# Properties predicted by machine learning

| Compound | Symmetry | System | Functional | Remark | Result |
|---|---|---|---|---|---|
| triclinic V2Fe5Ni2SnO14 | P-1 | - | ML-r2SCAN+U | - | m_h* 16.7 m_e |
| cubic wolfram | Im-3m | dilute Mn impurity | ML-r2SCAN | - | solution energy relative to the elemental solute 0.63 eV |
| Ti(11-20)/single-layer MoTe2 | - | - | ML-r2SCAN+rVV10 | - | unrelaxed W_sep 2.40 J/m2 |
| amorphous W17.4Zr7.7Ti2.5O72.5 | - | - | ML-r2SCAN | a learned potential made the glass | total dielectric constant (electronic + ionic) 12.7 |
| cubic magnesium selenide | F-43m | migration of the Mg interstitial, ion charge: 2, path: the easiest | ML-HSE06 on a learned potential's paths | - | E_mig 0.90 eV |
| orthorhombic La3YAl4B8O24 | Pmmn | - | ML-r2SCAN+U | - | G 85 GPa |
| Ta3Ga2FeO12 | P4122 | Ga migration by the vacancy mechanism, charge: 3, path: the easiest | ML-HSE06 on a learned potential's paths | - | E_mig 1.97 eV |
| monoclinic SrTi2Tl2O5 | C2/c | - | ML-r2SCAN+U, with HSE06's ε∞ | - | ε(0) 21.7 |
| cubic CaO(100) on a cubic BN(100) substrate | - | - | ML-r2SCAN+rVV10 with HSE06 band edges | - | valence-band edge of CaO above that of BN -2.32 eV |
| monoclinic barium digermanate | Pc | - | ML-HSE06 | - | ε(0) 11.8 |
| cubic CdS(110) on a cubic Na2O(111) substrate | - | - | ML-r2SCAN+rVV10 with HSE06 band edges | - | valence-band edge of CdS above that of Na2O -0.89 eV |
| B2TeSe4 | I4/m | - | ML-r2SCAN | - | lattice contribution to the thermal conductivity at 300 K (directional average, single isotope per element, r2SCAN + BTE) 6.6 W/(m K) |
| orthorhombic Ti6PtCs | Pmna | - | ML-r2SCAN | - | enthalpy of formation -0.15 eV per atom |
| orthorhombic K2Rb2Li2YScH12 | Fdd2 | - | ML-r2SCAN | - | m_h* 3.13 m_e |
| trigonal MgAl2C2(10-11) on an orthorhombic Si2N2O(010) substrate | - | - | ML-r2SCAN+rVV10 with HSE06 band edges | - | valence-band edge of MgAl2C2 above that of Si2N2O 2.38 eV |
| trigonal AlSiP | P3m1 | C replacing P (C_P), in the growth that favours it most | ML-r2SCAN with HSE06 band edges | further charges may be stable | defect formation energy E^f for a mid-gap Fermi level 1.07 eV |
| InAs/In0.25Al0.75As0.1875Sb0.8125 heterojunction, (001) orientation, at the in-plane lattice constant of AlSb | - | - | ML-HSE06 with spin–orbit coupling | this method failed a lab check | conduction-band edge of In0.25Al0.75As0.1875Sb0.8125 above that of InAs 1.41 eV |
| trigonal La6Al2SiTe14 | P3 | - | ML-HSE06 | - | estimated band-gap energy 1.54 eV |
| tetragonal MgCdZn2Se4 | I-42m | Mn replacing Mg (Mn_Mg), in the growth that favours it most | ML-r2SCAN+rVV10 with HSE06 band edges | further charges may be stable | defect formation energy E^f for a mid-gap Fermi level -0.15 eV |
| Ca2Ag4SnGe3 | P-4m2 | - | ML-HSE06 | - | estimated band-gap energy 0.00 eV |
| monoclinic AlGaSbPO8 | P2_1 | - | ML-r2SCANh | - | enthalpy of formation -2.25 eV per atom |
| trigonal barium zinc oxide | P3_121 | Al replacing Zn (Al_Zn) | ML-HSE06 | further charges may be stable | charge-state transition level (+/0) referenced to the VBM 3.95 eV |
| P4/mmm TiAl(001) on C2/c BiVO4(010) | - | - | ML-r2SCAN+rVV10 | this method failed a lab check | interfacial work of separation 3.97 J/m2 |
| ZrSiTe/single-layer GaS | - | - | ML-r2SCAN+rVV10 | - | unrelaxed W_sep 0.24 J/m2 |